Estimated by a model fitted to DFT

compound & theory & remark & work of separation [J/m²] \\
\hline
cubic ScB₁₂(100) on D022 NbGa₃(001) & surrogate r2SCAN+rVV10 & - & 3.45 \\
AuCu3-type TmIn₃(110) on monoclinic BaBiO₃(111) & surrogate r2SCAN+rVV10 & this method failed a lab check: work of separation & 3.04 \\